Machine-learning estimates for known or invented materials (not first-principles results):

compound & space group & system & functional & remark & transition level above valence band (0/-1) [eV] \\
\hline
MgIn4As4Se & P21/m & As on Se's site & ML-r²SCAN+rVV10 with HSE06 band edges & further charges may be stable & 0.01 \\
ordered Ga$_{1.75}$Al$_{0.25}$O$_{3}$ & P$\bar{1}$ & manganese replacing gallium & ML-HSE06 & further charges may be stable & 2.97 \\
Li2GeO3 & Cmc21 & C on O's site & ML-r²SCAN with HSE06 band edges & further charges may be stable & 3.20 \\
ordered GaSb$_{0.5}$As$_{0.5}$ & P$\bar{4}$m2 & tin replacing arsenic & ML-r²SCAN+rVV10 with HSE06 band edges & further charges may be stable & 0.00 \\